Calculated results with some random noise added

Formula & Case & Method & Remark & Binding energy associated with v_Hf(-2) + H_i(+1) → v_Hf–H_i(-1) [eV] \\
\hline
ferroelectric orthorhombic HfO2 & V_Hf-H_i complex & approximate HSE06 & v_Hf can rearrange into a lower defect & 2.23 \\